BiHgO [P4/nmm] | ML-r²SCAN+rVV10 | mean interband ε″ (800–2500 nm) 4.2
Y₂MgCu₉ [R3̄m] | ML-r2SCAN | mean interband ε″ (800–2500 nm) 53.2
Ta₃In₄Ni₁₅GeIr₅ [P4/mmm] | ML-r2SCAN | mean interband ε″ (800–2500 nm) 51.0
HfAl3ZnNi [P3m1] | ML-r2SCAN | mean interband ε″ (800–2500 nm) 32.0
ScAgB₁₁ [C2/m] | ML-r2SCAN | mean interband ε″ (800–2500 nm) 15.2
Pd₂ZrIn [Fm3̄m] | ML-r2SCAN | mean interband ε″ (800–2500 nm) 28.9
Zr₂GaPt [P4/mmm] | ML-r2SCAN | mean interband ε″ (800–2500 nm) 37.2
Ba₂NiZr₃ [Fmmm] | ML-r2SCAN | mean interband ε″ (800–2500 nm) 34.1
HfAg₂ [P6̄2m] | ML-r2SCAN | mean interband ε″ (800–2500 nm) 34.0
Au₂AgGa₂ [P6₃/mmc] | ML-r2SCAN | mean interband ε″ (800–2500 nm) 42.8
ZnTi2Sn [Cmcm] | ML-r2SCAN | mean interband ε″ (800–2500 nm) 33.1
Ca₃AuC [Pm3̄m] | ML-r2SCAN | mean interband ε″ (800–2500 nm) 12.6
CoPdAs₄ [P2/m] | ML-r2SCAN | mean interband ε″ (800–2500 nm) 15.7
ZrMg3Au2 [P4/mmm] | ML-r2SCAN | mean interband ε″ (800–2500 nm) 45.8
Ba₃Ca₆La₂Mg₃Ga₂₀ [I4/mmm] | ML-r2SCAN | mean interband ε″ (800–2500 nm) 33.1
Zr₁₃Al₃Zn₄Ir₂ [P4₂/mnm] | ML-r2SCAN | mean interband ε″ (800–2500 nm) 45.2